Within ML-r2SCAN+rVV10, CuZn(110) on TiSi2(111) (C49 structure) (remark: this method failed a lab check) is found to have a work of separation of 2.2 J/m^2.
Within ML-r2SCAN+rVV10, the interface between Pt(001) and NbSi2(11−21) (remark: this method failed a lab check) is found to have a work of separation of 5.0 J/m^2.
Within ML-r2SCAN+rVV10, the interface between Pt3Sn(111) and C54-type TiSi2(001) (remark: this method failed a lab check) is found to have a work of separation of 3.6 J/m^2.
K(110) on SnO2(101) (rutile structure) was studied in ML-r2SCAN+rVV10 (remark: this method failed a lab check), where its work of separation equals 1.6 J/m^2.
Within ML-r2SCAN+rVV10, the interface between RuAl(110) and bixbyite-type In2O3(110) (remark: this method failed a lab check) is found to have a work of separation of 2.0 J/m^2.
Within ML-r2SCAN+rVV10, the interface between Na(110) and polar orthorhombic hafnia-type ZrO2(110) (remark: this method failed a lab check) is found to have a work of separation of 1.0 J/m^2.
Within ML-r2SCAN+rVV10, the interface between Tl(0001) and PbO(001) (remark: this method failed a lab check) is found to have a work of separation of 0.3 J/m^2.
Within ML-r2SCAN+rVV10, the interface between Y(0001) and Ti-terminated Ti2AlN(0001) (remark: this method failed a lab check) is found to have a work of separation of 3.2 J/m^2.
Within ML-r2SCAN+rVV10, the interface between Al(001) and baddeleyite-type ZrO2(−111) (remark: this method failed a lab check) is found to have a work of separation of 1.1 J/m^2.
Within ML-r2SCAN+rVV10, the interface between Sb(0001) and C54-type TiSi2(111) (remark: this method failed a lab check) is found to have a work of separation of 0.7 J/m^2.
Within ML-r2SCAN+rVV10, the interface between Zr(0001) and IrO2(100) (remark: this method failed a lab check) is found to have a work of separation of 6.3 J/m^2.
Mo(110) on TaSi2(10−11) (C40 structure) was studied in ML-r2SCAN+rVV10 (remark: this method failed a lab check), where its work of separation equals 4.3 J/m^2.
the interface between Hf(0001) and ZnGa2O4(001) was studied in ML-r2SCAN+rVV10 (remark: this method failed a lab check), where its work of separation equals 3.0 J/m^2.
AgMg(110) on N-ended TaN(11−21) (ε-TaN structure) was studied in ML-r2SCAN+rVV10 (remark: this method failed a lab check), where its work of separation equals 1.9 J/m^2.
the interface between Ir(111) and HfGeO4(112) was studied in ML-r2SCAN+rVV10 (remark: this method failed a lab check), where its work of separation equals 1.8 J/m^2.
the interface between W(110) and LaB6(111) was studied in ML-r2SCAN+rVV10 (remark: this method failed a lab check), where its work of separation equals 3.3 J/m^2.